Surrogate-model predictions

Q: What does ML-estimated HSE06 give for the S_O-V_Zr complex in monoclinic ZrO2 (P21/c) (remark: shallow levels aren't counted)?
A: The transition level above valence band (+4/+2) is 1.87 eV.

Task: estimate the estimated HSE06 result for the nearest-neighbour pair of a single W atom replacing Ga and one Sn atom in place of a host Ga atom in β-Ga2O3 (remark: shallow levels aren't counted).
Answer: +3/+2 level, VBM-referenced 2.05 eV

Q: What does surrogate HSE06 give for P on O's site next to Ta on Hf's site in polar orthorhombic HfO2 (remark: shallow levels aren't counted)?
A: The energy of the -3/-4 transition above the valence band top is 5.49 eV.

Task: estimate the ML-predicted HSE06 result for the 1NN complex of Al occupying one Si site with a single N atom replacing O in α-quartz SiO2 (P3221) (remark: shallow levels aren't counted).
Answer: location of ε(-1/-2) above the valence band edge 5.37 eV

Task: estimate the estimated HSE06 result for Sn at a site normally held by Si and B on the C sublattice side by side in 4H-SiC (remark: shallow levels aren't counted).
Answer: 0/-1 ionization level above the VBM 0.93 eV

Q: What does ML-estimated HSE06 give for a nearest-neighbor pair of P on the O site and As substituting for O in α-Al2O3 (remark: shallow levels aren't counted)?
A: The ε(+6/+5) − E_V is 0.38 eV.

Task: estimate the estimated HSE06 result for the nearest-neighbour pair of Ta on the Hf sublattice and one Mn atom in place of a host Zr atom in Hf0.5Zr0.5O2 in hafnia's polar orthorhombic form, with Hf and Zr in alternate (001) planes (remark: shallow levels aren't counted).
Answer: transition level above valence band (-3/-4) 5.43 eV

Task: estimate the estimated HSE06 result for a nearest-neighbor pair of a H interstitial and interstitial Be in c-In2O3 (remark: shallow levels aren't counted).
Answer: +3/+1 ionization level above the VBM 2.42 eV

Task: estimate the ML-HSE06 result for one Ag atom in place of a host In atom paired with the Fe-on-Zn substitution at nearest-neighbour distance in InGaZnO4 (P2/m) (an ordered alloy) (remark: shallow levels aren't counted).
Answer: (+1/0) level measured from the valence band maximum 0.48 eV